# A fitted model's guesses for known or invented materials

* MoGa6Zn [P4/mmm]: ML-r2SCAN cohesive energy 3.05 eV/atom
* Ga₂Ir₃Pt₂Zn₁₂ [Fm3̄m, cubic]: ML-r2SCAN cohesive energy 3.27 eV/atom
* Ag₃AlIn₂Se₆ [I4̄, tetragonal]: ML-r2SCAN cohesive energy 3.26 eV/atom
* Al₃Zr [I4/mmm, tetragonal]: ML-r2SCAN cohesive energy 4.60 eV/atom
* MoNRe₂ [P3̄m1, trigonal]: ML-r2SCAN cohesive energy 6.57 eV/atom
* Au₈CaMg₂ [C2/m, monoclinic]: ML-r2SCAN cohesive energy 3.44 eV/atom
* C₃Ga₂Zr₄ [P3̄m1, trigonal]: ML-r2SCAN cohesive energy 6.50 eV/atom
* BaLi₂O₃Ra [P2₁/m, monoclinic]: ML-r²SCAN+rVV10 cohesive energy 4.59 eV/atom
* Ba2Rh5B2 [Cmmm]: ML-r2SCAN cohesive energy 5.22 eV/atom
* Ga₃NbPd₁₂ [P4/mmm, tetragonal]: ML-r2SCAN cohesive energy 4.49 eV/atom
* Bi₂CaRh₅ [Immm, orthorhombic]: ML-r2SCAN cohesive energy 4.37 eV/atom
* H₇Mg₃Mo [Cmcm, orthorhombic]: ML-r2SCAN cohesive energy 2.65 eV/atom
* BiGe₅ [Cmmm, orthorhombic]: ML-r2SCAN cohesive energy 3.37 eV/atom
* C5H14Cl4N3Bi [P-1]: ML-r²SCAN+rVV10 cohesive energy 3.88 eV/atom
* AgAl₃Bi₆Y₁₂ [Ima2, orthorhombic]: ML-r2SCAN cohesive energy 4.26 eV/atom
* RhSnSb [P21/c]: ML-r2SCAN cohesive energy 4.18 eV/atom
* MoTl [Pm3̄m, cubic]: ML-r²SCAN+rVV10 cohesive energy 3.53 eV/atom
* ordered K₀.₁₂₅Rb₀.₈₇₅Th₂P₃ [R3̄, rhombohedral]: ML-r²SCAN+rVV10 cohesive energy 5.34 eV/atom
* CdCs₆Se₃Te₇Ti₃ [Cm, monoclinic]: ML-r²SCAN+rVV10 cohesive energy 3.51 eV/atom
* GaMgSb [C2/m, monoclinic]: ML-r²SCAN+rVV10 cohesive energy 2.72 eV/atom
* B₅BeMgSi [Cmce, orthorhombic]: ML-r2SCAN cohesive energy 5.17 eV/atom
* BiLaSe₃ [P2₁/m, monoclinic]: ML-r²SCAN+rVV10 cohesive energy 4.36 eV/atom
* As₃Au₃Os₂Ti₂Y₂ [I4mm, tetragonal]: ML-r2SCAN cohesive energy 5.08 eV/atom
* BBe₃Co₈Fe₄ [P4/mmm, tetragonal]: ML-r2SCAN cohesive energy 4.79 eV/atom
* BaGeIn₃ [I4mm, tetragonal]: ML-r2SCAN cohesive energy 3.05 eV/atom
* CuGe₃Sr [C2/m, monoclinic]: ML-r2SCAN cohesive energy 3.76 eV/atom
* CdH₄KRb [Cmcm, orthorhombic]: ML-r2SCAN cohesive energy 1.90 eV/atom
* Ba₂FeTe₅ [Pnma, orthorhombic]: ML-r²SCAN+rVV10 cohesive energy 3.76 eV/atom
* LaRh₂Si₂ [I4̄m2, tetragonal]: ML-r2SCAN cohesive energy 5.94 eV/atom
* Au₆NiZn₅ [Immm, orthorhombic]: ML-r2SCAN cohesive energy 2.86 eV/atom
* Ge₄MgO₂Pt₄SnZr₄ [I4̄, tetragonal]: ML-r²SCAN+rVV10 cohesive energy 6.06 eV/atom
* BiNd₂O₂ [I4/mmm, tetragonal]: ML-r2SCAN cohesive energy 6.05 eV/atom